1. Li3Te3As13 in R3c, Cl dopant on a Te site: ML-r2SCAN+rVV10 with HSE06 band edges (remark: further charges may be stable) trap level Et − Ev (+/0) 0.75 eV
2. film of GaO1.09N0.27 on GaN: ML-r2SCAN with hybrid band edges (remark: a learned potential made the glass; this method failed a lab check) conduction band discontinuity (insulator relative to the semiconductor) 0.17 eV